Estimated by a model fitted to DFT

We ran ML-estimated HSE06 on the 1NN complex of Sn at a site normally held by Hf with a single Se atom replacing O in baddeleyite-type HfO2 and found that its reaction energy gain for Se_O(+2) + Sn_Hf(0) → Se_O–Sn_Hf(+2) is 0.35 eV.
We ran ML-HSE06 on Te on the Si sublattice with Ti at a site normally held by Si as its nearest neighbour in 4H-SiC (space group P63mc) and found that its binding energy of the pair in charge state +2 is 0.11 eV.
When substitutional O on the N site adjacent to the Br_N substitutional defect in alpha-GaN is calculated with surrogate HSE06, the binding energy (positive if they attract) (Br_N(0) + O_N(+1) → Br_N–O_N(+1)) is 0.25 eV.